Rough figures, taken from calculations and perturbed at random

Crystal & Case & Method & Remark & E(+7/+5) − E_VBM [eV] \\
\hline
polar orthorhombic HfO2 & C_O-H_i complex & approximate HSE06 & the host may rearrange around C_O–H_i(+7); C_O–H_i(+7) may not be converged; C_O–H_i(+5) may not be converged & 1.99 \\